Neural-network predictions for known or invented materials:

ML-r2SCAN run on Sn₅ZnCo₂ in P4₂/m finished: K/G = 1.97
ML-r2SCAN run on Sn₆CdS₈ in R3̄ finished: stiffness matrix element C11 = 43 GPa
ML-r2SCAN run on TiHfNa₄O₆ in C2 finished: energy separation between the two highest valence bands = 0.006 eV
ML-r2SCAN run on LaAl₃Mg₂ in R3̄m finished: Im ε_inter at ħω = 1.25 eV = 44.4
ML-r2SCAN + spin-orbit coupling run on Sn₃Ag₈Cs₈GeTe₁₆ in P1̄ finished: SOC-induced valence-band spin splitting = 0.00 meV
ML-HSE06 run on TiSe₂O₈ in P2 finished: mass density = 3.49 g/cm^3
ML-r2SCAN run on Sn₄ScAg₃La₂ in P4̄m2 finished: reflectance at a wavelength of 550 nm = 51.7 %
ML-r2SCAN run on Mg2CrGa6Mo5Pd2 in Cmcm finished: energy of the lowest-lying plasmon = 17.8 eV
ML-r2SCAN run on Ni₂Zr₉MgTe₁₈ in R3̄ finished: spin polarization of the current = -4 %
ML-r2SCAN+rVV10 run on Sn₂KLiCl₆ in R3 finished: me*[001] = 1.46 m_e
ML-r2SCAN run on Zn₇TiLa₂ in P4̄m2 finished: reflectance at a wavelength of 550 nm = 57.6 %
ML-r2SCAN+rVV10 run on C₄H₆CaN₆O₈Nb₂ in P2₁/c finished: longitudinal acoustic velocity = 4.71 km s⁻¹